Surrogate-model predictions (not simulated directly)

formula  symmetry  case  theory  remark  result
P2O3 (diphosphorus trioxide)  C2/c  -  ML-GW (G0W0@r²SCAN)  -  predicted Eg 5.64 eV
Sm2Mn2O7  Fd-3m  -  ML-GW (G0W0@r²SCAN+U)  4f levels left out  predicted Eg 2.59 eV
Ag2HgGeTe2Se2  C2  H at an interstitial site  an ML model of the study of a defect (r²SCAN+rVV10, against HSE06's band edges)  further charges may be stable  ΔHf of the defect at EF = E_VBM + Eg/2 in its most favorable growth limit 1.14 eV
CdSiAs2  I-42d  (110) surface  ML-r²SCAN+rVV10  -  IP 5.43 eV
HfGa2 contact on AlSb(110)  -  -  ML-r2SCAN  -  interface energy per unit area 1.04 J/m2
NpCu4Mo8  I4/mmm  (110)-oriented surface  ML-r2SCAN  -  E_vac − EF 4.13 eV
Mg2CuScO3S  Cm  (31-3)-oriented surface, from the bulk band edges  ML-HSE06  -  IP 4.78 eV
MgAg3  Pmmn  (100) surface  ML-r2SCAN  -  surface energy 0.96 J/m2